The numbers that follow are not calculations or measurements: all are machine-learned estimates of what the specified method would give. Some random noise has been added.

According to ML-predicted r2SCAN, the work of adhesion (energy per area to part the interface into relaxed surfaces, leaving the impurity where the energy is lower) for a film of RuAl(110) on ζ-Fe2N-type W2C(101) with Ti impurities at 1.1e15 cm⁻² at the interface (remark: not checked against measurements) equals about 3.6 J/m2.
We report the ML-predicted HSE06 binding energy (neutral pair relative to its separate neutral parts, positive if bound) for the nearest-neighbour configuration of a single Li interstitial and the Ru interstitial in bulk 2H-MoS2 as 0.66 eV.
For SrO(110) (rock salt structure) covered first with 9.8 S atoms per square nanometre and then with Sn(100) (remark: this method failed a lab check: a work of adhesion's change between two substrates), the work of separation after relaxation expected from ML-predicted r2SCAN+rVV10 is about 1.1 J/m2.
Result for N at a site normally held by Si located at the SiGe(001)/Tm boundary (remark: an idealized interface), ML-predicted r2SCAN level, segregation energy (best interface site versus semiconductor bulk, negative values favour pile-up): -4.00 eV.
Q: What is the ML-predicted HSE06 pairing energy (isolated neutral defects minus neutral pair, positive if bound) for SiGe (F-43m) containing O at an interstitial site and O on the Si sublattice as nearest neighbours? A: 1.56 eV.
Within the ML-predicted HSE06 approximation, the interstitial detachment energy (cost of moving the added interstitial far from the cluster, all species neutral) for the defect in germanium made by adding one Na atom in an interstitial position to a cluster of three As substituted next to a vacancy takes the value 1.7 eV.
With exchange and correlation described by ML-predicted HSE06, the binding energy (neutral pair relative to its separate neutral parts, positive if bound) for the nearest-neighbour configuration of a single Bi atom replacing In and the S_As substitutional defect in In0.5Ga0.5As, with In and Ga in alternate (001) planes (the real alloy is mostly random) is 1.0 eV.
ML-predicted HSE06 | the 1NN complex of O at a site normally held by Si with substitutional Au on the Si site in SiGe, ordered as zinc blende (the real alloy is random) | association energy (energy released on pairing, with all species neutral) | 1.5 eV
As for B on a host lattice site at the SiGe(110) face beneath a layer of Ca5Ge3 (remark: an idealized interface), the segregation energy (dopant energy at the best interface site minus that inside the semiconductor) with ML-predicted r2SCAN comes out at -0.2 eV.
For the binding energy (cost of moving the two defects far apart, all species neutral) of one O atom in an interstitial position as a nearest neighbour of the O_i defect in GaN (P63mc), ML-predicted HSE06 yields 1.2 eV.
For an interstitial Zn atom at the junction of amorphous Sn0.6Zn0.4O1.6 and Si(001) (remark: an idealized interface; a learned potential made the glass), ML-predicted r2SCAN gives the interface segregation energy (lowest-energy interface site minus semiconductor bulk site) as -1.97 eV.
Applied to germanium containing the B interstitial attached to the vacancy-dopant cluster S2V, ML-predicted HSE06 gives the interstitial trapping energy (energy before capture minus energy after, neutral charge states throughout) as about 2.8 eV.
When one H atom in an interstitial position at the buried interface of ZrW2 (relaxed from COD 1540828)-covered Si(001) (remark: an idealized interface) is treated with ML-predicted r2SCAN, the minimum segregation energy (interface minus semiconductor interior, at the most favourable site) is -1.2 eV.
With the ML-predicted r2SCAN functional, the segregation energy per atom (most stable interface position minus a position inside the semiconductor) for Be on the Si sublattice where Gd3Si5 meets Si(110) (remark: an idealized interface) works out to -2.2 eV.
For the vacancy-dopant cluster binding energy (amount by which the neutral cluster lies below all its isolated neutral parts) for the vacancy-dopant cluster C2B2V in silicon, the ML-predicted HSE06 value is 2.09 eV.
In the case of the Cr(110)/sinoite-type Si2N2O(110) interface after the addition of 13.2 atoms of N per square nanometre (remark: this method failed its lab check), the relaxed work of separation (cost per unit area of detaching the film, with the impurity on the more favourable face) from ML-predicted r2SCAN+rVV10 is about 1.40 J/m2.
ML-predicted HSE06 | the N-on-Si substitution paired with the Pt interstitial at nearest-neighbour distance in Si | binding energy (drop in energy from two distant neutral defects to one neutral pair) | 1.7 eV
We report the ML-predicted r2SCAN relaxed separation work (lower of the values for leaving the impurity on the film or on the substrate) for the Pd(001)/corundum-type Al2O3(11-20) interface after the addition of C at a dose of 4.2e14 cm^-2 (remark: not checked against measurements) as 0.5 J/m2.
